## AlAs1−xPx (x = 0.125)/AlxGa1−xP (x = 0.3125) heterojunction grown on GaAs(110)
ML-HSE06 + SOC results
remark: this method failed a lab check
electron barrier from the first layer into the second: 0.03 eV

## a-Dy0.7Ca0.3O1.35 in contact with WS2 monolayer
ML-r2SCAN with hybrid band edges results
remark: a learned potential made the glass; this method failed a lab check; 4f levels left out
electron barrier: 3.00 eV

## rhombohedral Fe18SiB [#166], (10-14) surface plane
ML-r²SCAN results
adsorption energy of H by r2SCAN: -0.72 eV

## rhombohedral GaZn2Ba4 [#166], (01-12) surface plane
ML-r²SCAN results
surface energy: 0.41 J/m²

## η′-Cu6Sn5 (001)/orthorhombic YGe3 (021)
ML-r2SCAN+rVV10 results
remark: this method failed a lab check
work of separation: 1.74 J/m²

## tetragonal Li2K2TeS [#99]
ML-r2SCAN+rVV10 results
mean electron mass: 0.33 electron masses

## rhombohedral AuRhGe2 [#166], (10-11) surface plane
ML-GGA-PBEsol results
work function: 4.73 eV

## hexagonal Ir3Ho5 [#193], single Ir ↔ Ho site swap, charge: 0
ML-r²SCAN results
energy to exchange two nearby atoms: 3.92 eV